Learned estimates of DFT results for real and hypothetical materials (not calculations)

Calculations on CaMn2 (Fd-3m) with ML-DFT (r2SCAN) yield a phonon free energy Fph(1000 K) of -415 meV atom⁻¹.
With ML-DFT (r2SCAN), we obtain for MoPt₆Ga (P4/mmm) an avg. Im ε_inter for λ from 800 to 2500 nm of 44.3.